These notes report only estimates from a machine-learned model of what the named methods would give, not calculations or measurements. Some random noise has been added.

Evaluating the work of separation (relaxed separated slabs minus the joined interface, per unit area, with the impurity on its preferred side) for the Sb(0001)/NiSi(111) (MnP structure) junction incorporating Cl at a dose of 7.0e14 cm^-2 (remark: this method has passed no lab check, and failed one on pairs that react) with ML-predicted r2SCAN+rVV10 gives 0.53 J/m2.
ML-predicted r2SCAN+rVV10 puts the interfacial work of separation (both surfaces relaxed, impurity retained by the one that binds it more strongly) for a layer of Ru(0001) on a substrate of MgO(110) (rock salt structure) with B at 0.65 monolayer coverage sandwiched between them (remark: this method failed a lab check: a work of adhesion's change between two substrates) at 3.4 J/m².
For a layer of NiAl(110) on a substrate of LaAlO3(10-10) (rhombohedral perovskite structure) with 14.3 Al atoms per square nanometre sandwiched between them (remark: not checked against measurements), the relaxed work of adhesion at the ML-predicted r2SCAN level of theory is 0.75 J/m².
Note on the Cr(110)/rock salt-type NbN(001) junction incorporating S impurities at 1.7e14 cm⁻² (remark: not checked against measurements): relaxed adhesion energy (work per area to split the interface, minimized over which surface keeps the impurity) with ML-predicted r2SCAN is 1.7 J/m².
Modelling CuPd(110)/YVO4(100) (zircon structure) with F at 7.9 atoms per nm² between film and substrate (remark: not checked against measurements) with ML-predicted r2SCAN, one finds that the relaxed interfacial work of separation is 0.7 J/m2.
At the ML-predicted r2SCAN+rVV10 level, the relaxed separation energy per unit area for Pd(111) bonded to ZrO2(111) (baddeleyite structure) with a sheet density of 8.1e14 O atoms per cm² in between (remark: this method failed a lab check: a work of adhesion's change between two substrates) is 1.0 J/m².
For the Rh(111)-on-O-ended PdCoO2(0001) (delafossite structure) interface carrying S at a dose of 1.3e15 cm^-2 (remark: this method has passed no lab check, and failed one on pairs that react), we find the ML-predicted r2SCAN+rVV10 work of separation (relaxed, with the impurity staying on whichever surface gives the lower energy) to be 0.50 J/m².
Question: For Pd(111) on SiO2(101) (α-cristobalite structure) with 9.8 O atoms per square nanometre trapped beneath the film (remark: not checked against measurements), what is the work of separation (relaxed separated slabs minus the joined interface, per unit area, with the impurity on its preferred side) in ML-predicted r2SCAN? Answer: 0.1 J/m2.
With exchange and correlation described by ML-predicted r2SCAN+rVV10, the relaxed adhesion energy (work per area to split the interface, minimized over which surface keeps the impurity) for the Mo(110)/TaN-ended Ta2N(11-21) (ε-Fe2N structure) junction incorporating H at an areal density of 8.8 nm^-2 (remark: this method has passed no lab check, and failed one on pairs that react) is 3.4 J/m2.
